These calculated values have been blurred a little, so none is exact.

Approximate r2SCAN+rVV10 with HSE06 band edges | cubic SnTe(100) on top of rhombohedral LiCoO2(10-14) | E_c(SnTe) - E_c(LiCoO2) | -1.56 eV
Next is cubic InAs(110) on top of monoclinic PbTi3O7(100), where approximate r2SCAN+rVV10 with HSE06 band edges puts the E_c(InAs) - E_c(PbTi3O7) at about -1.40 eV.
The E_c(GaSb) - E_c(CdSe) that approximate r2SCAN+rVV10 with HSE06 band edges assigns to cubic GaSb(111)B on top of hexagonal CdSe(0001)A is 0.7 eV.
Going by approximate r2SCAN+rVV10 with HSE06 band edges, the E_c(ZnS) - E_c(MgTi2O5) for P63mc ZnS(10-10) [4H polytype] on Cmcm MgTi2O5(001) should be about -0.24 eV.
For a system consisting of monoclinic MgMoO4(010) on top of orthorhombic BeSiN2(010), the approximate r2SCAN+rVV10 with HSE06 band edges E_c(MgMoO4) - E_c(BeSiN2) is about -1.6 eV.
For tetragonal Ba4As2O(001) on top of tetragonal Zr3GeO8(001), the E_c(Ba4As2O) - E_c(Zr3GeO8) expected from approximate r2SCAN+rVV10 with HSE06 band edges is -0.22 eV.
Within approximate r2SCAN+rVV10 with HSE06 band edges, the E_c(InNbO4) - E_c(AlF3) for wolframite-type InNbO4(010) on top of rhombohedral AlF3(01-12) comes to -3.2 eV.
Here the E_c(MgO) - E_c(AlSb) for Fm-3m MgO(100) on F-43m AlSb(110) is given by approximate r2SCAN+rVV10 with HSE06 band edges as about 1.7 eV.
The approximate r2SCAN+rVV10 with HSE06 band edges prediction for the E_c(WSe2) - E_c(CsAu) of hexagonal WSe2(0001) on top of cubic CsAu(110) is about -0.43 eV.
We consider Fd-3m MgAl2O4(110) on Pnma SrZrO3(001), for which the approximate r2SCAN+rVV10 with HSE06 band edges E_c(MgAl2O4) - E_c(SrZrO3) is about 2.39 eV.
According to approximate r2SCAN+rVV10 with HSE06 band edges, the E_c(WSe2) - E_c(RuSb2) for hexagonal WSe2(0001) on top of orthorhombic RuSb2(010) equals 1.48 eV.
Property: E_c(Sb2Te3) - E_c(PbSe); system: rhombohedral Sb2Te3(0001) on top of cubic PbSe(111); approximate r2SCAN+rVV10 with HSE06 band edges value: -1.0 eV.
Next is tetragonal SmSF(001) on top of hexagonal Si3N4(10-10) (remark: 4f levels left out), where approximate r2SCAN+rVV10 with HSE06 band edges puts the E_c(SmSF) - E_c(Si3N4) at about -3.27 eV.
For the E_c(MgF2) - E_c(Si) for P42/mnm MgF2(110) on Fd-3m Si(110), the approximate r2SCAN+rVV10 with HSE06 band edges value is about 2.64 eV.
